Estimates, from a fitted model

Columns: ML-estimated θ_D [kelvins]; ML-estimated shear modulus [gigapascals]
LaFe0.7Ni0.3Ge3 is 305 49
TaZrNbVMo is 282 55
BaRu2Al9 is 386 50
Zr2SSb (P63/mmc) is 332 59
Fe$_{0.94}$Os$_{0.06}$ (#194) is 440 90
SrCu$_2$As$_{1.65}$Sb$_{0.35}$ is 227 26
Ge$_2$FeGa$_3$ is 344 60
AlNb$_4$Te$_8$ is 212 31
DyCd$_3$ is 213 28
Ti$_2$AlC$_{0.2}$N$_{0.8}$ is 719 120
HfNb$_2$Ge$_4$ is 384 100
B$_5$Pb$_2$O$_9$F (#34) is 392 38
Hf$_4$Zn$_2$O is 273 76
SrCo$_2$Sb$_2$ is 222 29
W$_{0.96}$Nb$_{0.04}$B$_{4.2}$ is 778 230
Cd7HgTe8 is 155 14
Co$_3$GdP is 363 73
PrFe$_2$Br$_9$ is 139 7.7
ZrSiMo is 454 110
P$_5$GeB$_2$ is 508 59
Zn$_3$SnO (#221) is 196 16
HfGa5 is 291 49
NaCoH$_4$SeO$_6$F is 368 20
Hf$_{0.4}$Ta$_{0.6}$C$_{0.967}$ is 569 210
Ga$_2$Pd is 247 26
CoNb3Se6 is 272 48
SrKSc$_5$O$_9$ is 556 68
Ir$_{0.58}$Rh$_{0.36}$S$_{0.12}$Se$_{1.88}$ is 244 46
Hf$_{0.93}$Zr$_{0.07}$N$_{0.97}$O$_{0.01}$ (#225) is 439 170
Pb$_{0.8}$Bi$_{1.2}$Pd is 146 19
LaNi2B2Au is 346 63
TiPr2Nb3Cl13 is 213 15